None of the values below was calculated or measured; each is a machine-learned estimate of what the named method would yield. Some random noise has been added.

For germanium containing interstitial S attached to a cluster of three Be substituted next to a vacancy (remark: all defects neutral), the binding energy of the added interstitial expected from surrogate HSE06 is about 5.64 eV.
For the dopant segregation energy of an interface between ScGe and SiGe(001) containing interstitial Zr (remark: an idealized interface), surrogate r2SCAN yields -1.38 eV.
The relaxed work of separation (impurity left on the energetically preferred surface) obtained with surrogate r2SCAN+rVV10 for LaAlO3(10-10) (rhombohedral perovskite structure) coated with CuAu(101), with 2.1 atoms/nm² of N at the boundary (remark: this method failed a lab check: a work of adhesion's change between two substrates) is about 0.7 J/m².
With surrogate HSE06, the neutral complex binding energy for the Li_i defect as a nearest neighbour of the Sc_Sn substitutional defect in rutile SnO2 is 3.1 eV.
Checked the surrogate r2SCAN+rVV10 relaxed interfacial work of separation for the La(001)-on-La2O3(0001) (A-type sesquioxide structure) interface carrying 1.3e15 atoms/cm² of O (remark: this method failed a lab check: a work of adhesion's change between two substrates) and got 1.0 J/m2.
Evaluating the interfacial segregation energy (energy at the preferred interface site, taking the semiconductor interior as zero) for Ti at an interstitial site at the interface between NbB2 (AlB2 type) and Ge(001) (remark: an idealized interface) with surrogate r2SCAN gives -2.99 eV.
System: In(101) on ScPO4(100) (zircon structure) with 1/2 ML of C between them (remark: this method failed a lab check: a work of adhesion's change between two substrates); functional: surrogate r2SCAN+rVV10; interfacial work of separation (both surfaces relaxed, impurity retained by the one that binds it more strongly): 0.6 J/m2.
Turning to the O monovacancy with the Cr interstitial as its nearest neighbour in InGaZnO4 (P2/m) (remark: all defects neutral), the surrogate HSE06 defect-pair binding energy amounts to about 0.87 eV.
In surrogate r2SCAN, the separation energy per unit area (after relaxation, impurity kept on the side that minimizes the energy) associated with Sn(100) on anti-anatase-type Mo2N(100) with C at a coverage of 1/2 ML where the two meet (remark: not checked against measurements) is about 0.3 J/m2.
